| crystal | space group | method | hole effective mass mh* [m_0] |
|---|---|---|---|
| Rb2PtRh2S4 | Fmmm | ML-DFT-r2SCAN | 1.83 |
| KHg(NiN)2Br·H2O | Pnma | ML-r2SCAN+rVV10 | 1.70 |